## K<sub>8</sub>Tc<sub>4</sub>I<sub>3</sub>Cl<sub>21</sub> [R-3]
ML-r2SCAN+rVV10 results
effective hole mass: 6.3 m_e

## strontium magnesium oxide SrMgO<sub>2</sub> [P4mm]
ML-r2SCAN+U results
effective hole mass: 1.65 m_e

## barium tantalum sulfide Ba<sub>3</sub>Ta<sub>2</sub>S<sub>8</sub> [R-3m]
ML-r2SCAN+rVV10 results
effective hole mass: 0.99 m_e

## C<sub>8</sub>H<sub>18</sub>N<sub>2</sub>NiO<sub>6</sub> [P2<sub>1</sub>]
ML-r2SCAN+rVV10 results
effective hole mass: 11.3 m_e